Estimated by a model fitted to DFT

Nb3Si(110) on top of Ag(110) by ML-r2SCAN+rVV10 -> ideal work of separation (W_sep) 2.7 J/m2
Pmc21 ScAlN2(100) [wurtzite (11-20)] on P-31m PbSb2O6(10-11) by ML-r2SCAN+rVV10 -> ideal work of separation (W_sep) 1.8 J/m2
c-BN(100) on top of MgSiN2(010) by ML-r2SCAN+rVV10 -> ideal work of separation (W_sep) 4.6 J/m2
Fddd TiGe2(111) on Cmcm HfSi2(021) by ML-r2SCAN+rVV10 -> ideal work of separation (W_sep) 1.9 J/m2
MnPt(001) on top of TaMoN(001) by ML-r2SCAN+rVV10 -> ideal work of separation (W_sep) 2.5 J/m2
hexagonal ZnS(10-10) on top of RbF(100) by ML-r2SCAN+rVV10 -> ideal work of separation (W_sep) 0.5 J/m2
SnS2(0001) on top of AgInO2(01-12) by ML-r2SCAN+rVV10 -> ideal work of separation (W_sep) 0.5 J/m2
SnO2(110) on top of NaF(100) by ML-r2SCAN+rVV10 -> ideal work of separation (W_sep) 0.9 J/m2
Fm-3m ScS(100) on P42/nmc ZrO2(100) by ML-r2SCAN+rVV10 (remark: this method failed a lab check: work of separation) -> ideal work of separation (W_sep) 1.2 J/m2
Pd(100) on top of Sr3V2O8(0001) by ML-r2SCAN+rVV10 (remark: this method failed a lab check: work of separation) -> ideal work of separation (W_sep) 0.9 J/m2
LaSe(100) on top of ScSb(100) by ML-r2SCAN+rVV10 -> ideal work of separation (W_sep) 1.4 J/m2
P4/mmm PdHg(101) on Fm-3m Yb(100) by ML-r2SCAN+rVV10 -> ideal work of separation (W_sep) 2.4 J/m2